Predictions of a model fitted to DFT for known or invented materials (not first-principles results)

Formula; Symmetry; Theory; Result
Li3Si10; Cccm; ML-r2SCAN; average linear thermal expansivity at T = 300 K 10.9 ×10⁻⁶ K⁻¹
tetragonal ScMg4Ge; I422; ML-r²SCAN, quasi-harmonic to first order; αV/3 at 300 K (r2SCAN) 17.3 ×10⁻⁶ K⁻¹
tetragonal ScTiP2; I41/amd; ML-r²SCAN, quasi-harmonic to first order; αV/3 at 300 K (r2SCAN) 9.3 ×10⁻⁶ K⁻¹
orthorhombic Np6GeS4; Cmcm; ML-r²SCAN, quasi-harmonic to first order; αV/3 at 300 K (r2SCAN) 11.5 ×10⁻⁶ K⁻¹
cubic Ga4AsP3; P-43m; ML-r²SCAN+rVV10; average linear thermal expansivity at T = 300 K 5.4 ×10⁻⁶ K⁻¹
rhombohedral CoVScSb2; R-3m; ML-r²SCAN+rVV10; average linear thermal expansivity at T = 300 K 10.6 ×10⁻⁶ K⁻¹
cubic Mg2GeO4; Fd-3m; ML-r2SCAN; average linear thermal expansivity at T = 300 K 6.7 ×10⁻⁶ K⁻¹
triclinic MoNa4Se5; P1; ML-r²SCAN+rVV10; average linear thermal expansivity at T = 300 K 28.0 ×10⁻⁶ K⁻¹
HfMn6Ni6; P6/mmm; ML-r2SCAN; average linear thermal expansivity at T = 300 K 12.0 ×10⁻⁶ K⁻¹
tetragonal GaBaLiSb2; I-4m2; ML-r²SCAN+rVV10, quasi-harmonic to first order; αV/3 at 300 K (r2SCAN) 17.0 ×10⁻⁶ K⁻¹
triclinic Ba3TmGeBiO9; P-1; ML-r²SCAN, quasi-harmonic to first order; αV/3 at 300 K (r2SCAN) 9.3 ×10⁻⁶ K⁻¹
orthorhombic IrRu3O8; Immm; ML-r2SCAN; average linear thermal expansivity at T = 300 K 3.9 ×10⁻⁶ K⁻¹
orthorhombic LiZn12TePd6; Pmm2; ML-r²SCAN, quasi-harmonic to first order; αV/3 at 300 K (r2SCAN) 17.2 ×10⁻⁶ K⁻¹
cubic NbAg3Te4; P-43m; ML-r²SCAN+rVV10, quasi-harmonic to first order; αV/3 at 300 K (r2SCAN) 13.2 ×10⁻⁶ K⁻¹
tetragonal SnBeSr2S4; I-42m; ML-r2SCAN; average linear thermal expansivity at T = 300 K 18.7 ×10⁻⁶ K⁻¹
cubic SnTi3C; Pm-3m; ML-r2SCAN; average linear thermal expansivity at T = 300 K 6.6 ×10⁻⁶ K⁻¹
orthorhombic Cu8In11Y11; C2221; ML-r²SCAN, quasi-harmonic to first order; αV/3 at 300 K (r2SCAN) 13.6 ×10⁻⁶ K⁻¹
cubic Ti32Al31Be; P-43m; ML-r²SCAN, quasi-harmonic to first order; αV/3 at 300 K (r2SCAN) 9.0 ×10⁻⁶ K⁻¹
τ-Co21Hf2B6; -; ML-r²SCAN, quasi-harmonic to first order; αV/3 at 300 K (r2SCAN) 10.6 ×10⁻⁶ K⁻¹
tetragonal Sn3In6Ba3Sb8P4; I-42m; ML-r²SCAN+rVV10, quasi-harmonic to first order; αV/3 at 300 K (r2SCAN) 8.4 ×10⁻⁶ K⁻¹
monoclinic Si15As11; P2/m; ML-r²SCAN+rVV10; average linear thermal expansivity at T = 300 K 6.6 ×10⁻⁶ K⁻¹
tetragonal In3TlTe4; I422; ML-r2SCAN; average linear thermal expansivity at T = 300 K 22.0 ×10⁻⁶ K⁻¹
tetragonal Cu2Hf8AsPC2S2; I4/mmm; ML-r²SCAN, quasi-harmonic to first order; αV/3 at 300 K (r2SCAN) 8.1 ×10⁻⁶ K⁻¹
Ca2In2Pd9Pt3; I-42m; ML-r²SCAN, quasi-harmonic to first order; αV/3 at 300 K (r2SCAN) 12.3 ×10⁻⁶ K⁻¹
tetragonal Al6NbTaZrMg; I4/mmm; ML-r²SCAN, quasi-harmonic to first order; αV/3 at 300 K (r2SCAN) 9.1 ×10⁻⁶ K⁻¹
trigonal Rh2Ru13Ir2Nb12; P3m1; ML-r²SCAN, quasi-harmonic to first order; αV/3 at 300 K (r2SCAN) 6.8 ×10⁻⁶ K⁻¹
tetragonal Co2SrP2; I4/mmm; ML-r²SCAN, quasi-harmonic to first order; αV/3 at 300 K (r2SCAN) 12.7 ×10⁻⁶ K⁻¹
pseudobrookite TiFe2O5; -; ML-r2SCAN; average linear thermal expansivity at T = 300 K 6.5 ×10⁻⁶ K⁻¹
cubic BeS; F-43m; ML-r²SCAN, quasi-harmonic to first order; αV/3 at 300 K (r2SCAN) 6.6 ×10⁻⁶ K⁻¹
trigonal NiSb2O6; P-31m; ML-r²SCAN+U; average linear thermal expansivity at T = 300 K 6.7 ×10⁻⁶ K⁻¹
orthorhombic Ir6RhTi5; Immm; ML-r2SCAN; average linear thermal expansivity at T = 300 K 7.7 ×10⁻⁶ K⁻¹
orthorhombic HfGe3O8; Immm; ML-r2SCAN; average linear thermal expansivity at T = 300 K 5.3 ×10⁻⁶ K⁻¹